ML-r2SCAN with hybrid band edges predicts that a film of a-P0.8Tb0.2O2.3 on 4H-SiC (remark: a learned potential made the glass; this method failed a lab check; 4f levels left out) has an electron barrier of 4.21 eV.
ML-DFT-r2SCAN predicts that LaAg2Si2 (space group I4/mmm) has a shear modulus of 60 GPa.
ML-DFT-r2SCAN predicts that a largely disordered Hf3Pt electrode on a-SiO2 (remark: a learned potential made the glass) has a unrelaxed work of separation of 3.41 J/m².
ML-DFT-HSE06 predicts that La4AgN2 (space group Cmcm) has a predicted band gap of 0.00 eV.
ML-DD-RSH-CAM gives a neodymium-on-sulfur antisite in NaNdS2 (space group R-3m) (remark: further charges may be stable; 4f levels left out) a transition level above valence band (0/-1) of 3.40 eV.
ML-DFT-r2SCAN predicts that Cs2Nd2AlCd2GaTe9 (space group Cmcm) has a formation energy of -1.09 eV/atom.
ML-HSE06 + spin-orbit coupling gives CdTe/Zn0.125Cd0.8125Mg0.0625Se on MgS0.3125Te0.6875(001) (remark: this method failed a lab check) a hole barrier from the first layer into the second of 0.88 eV.
ML-DFT-r2SCAN gives Ca6Co6Ge6BIr6C3 (space group C2/m) a predicted band gap of 0.00 eV.